Estimated by a model fitted to DFT

sapphire (Al₂O₃), Li–H defect pair (Li_Al–Hᵢ); ML-HSE06 hybrid DFT; binding energy of the complex for (Li_Al–Hᵢ)³⁻ from Li_Al²⁻ + Hᵢ¹⁻ (positive = bound) -0.65 eV
h-BN (P6₃/mmc, no. 194), C–Hf defect pair (CB–HfB); estimated HSE06 hybrid DFT (remark: shallow levels aren't counted); (2-/1-) double acceptor level above the valence band 5.24 eV
monoclinic ZrO₂, Se on the O site paired with vanadium at an interstitial site; ML-estimated HSE06 hybrid DFT (remark: shallow levels aren't counted); (0/1+) donor level above the valence band 4.05 eV
rhombohedral AlLaO₃ (R3̄c, no. 167), Li–Mg defect pair (LiAl–MgLa); ML-HSE06 hybrid DFT (remark: shallow levels aren't counted); acceptor ionization energy (1-/0) 0.75 eV
HfO2 (Pca21), P on Hf's site next to P on O's site; estimated HSE06 hybrid DFT (remark: shallow levels aren't counted); (0/2+) transition level above the valence band 2.54 eV
zincblende Si₀.₅Ge₀.₅, Sc–Ge defect pair (Sc_Si–Geᵢ), ordered alloy phase; ML-HSE06 hybrid DFT; binding energy of the complex for (Sc_Si–Geᵢ)¹⁻ from Sc_Si¹⁻ + Geᵢ⁰ (positive = bound) 0.37 eV
rutile SnO₂ (P4₂/mnm, no. 136), Ta–Y defect pair (TaSn–YSn); ML-HSE06 hybrid DFT (remark: shallow levels aren't counted); donor ionization energy (0/1+) 2.45 eV
diamond cubic Si (Fd3̄m, no. 227), As–K defect pair (As_Si–Kᵢ); ML-predicted HSE06 hybrid DFT (remark: shallow levels aren't counted); (0/2+) transition level above the valence band 0.92 eV
hexagonal GeO₂, Ti–Mn defect pair (Ti_Ge–Mnᵢ); ML-estimated HSE06 hybrid DFT; binding energy of the complex for neutral defects (positive = bound) 0.37 eV
ordered Hf₀.₅Zr₀.₅O₂ (Pc, no. 7), Sc–N defect pair (Sc_Hf–Nᵢ), ordered alloy phase; estimated HSE06 hybrid DFT; binding energy of the complex for neutral defects (positive = bound) 2.26 eV
HfSiO₄ (I4₁/amd, no. 141), Nb–Te defect pair (NbHf–TeO); ML-predicted HSE06 hybrid DFT; binding energy of the complex for Fermi level at the conduction band minimum (positive = bound) 0.36 eV
zincblende ZnSe (F4̄3m, no. 216), Hf–Nb defect pair (HfZn–NbZn); surrogate HSE06 hybrid DFT; binding energy of the complex for (Hf_Zn–Nb_Zn)³⁺ from Hf_Zn²⁺ + Nb_Zn¹⁺ (positive = bound) -0.51 eV
SiC (P63mc), Cu migration by the interstitial mechanism, 4H, charge 0; estimated r2SCAN meta-GGA; migration barrier 1.14 eV
2H-WS₂, Ca–N defect pair (CaW–NS); estimated HSE06 hybrid DFT; binding energy of the complex for neutral defects (positive = bound) 0.77 eV
2H-MoS2 (P63/mmc), C on S's site next to interstitial Ni; ML-predicted HSE06 hybrid DFT; binding energy of the complex for (C_S–Niᵢ)⁰ from C_S¹⁻ + Niᵢ¹⁺ (positive = bound) 1.3 eV
2H-AlN, Si–Mn defect pair (Si_N–Mnᵢ); ML-predicted HSE06 hybrid DFT; binding energy of the complex for (Si_N–Mnᵢ)⁰ from Si_N¹⁻ + Mnᵢ¹⁺ (positive = bound) 1.73 eV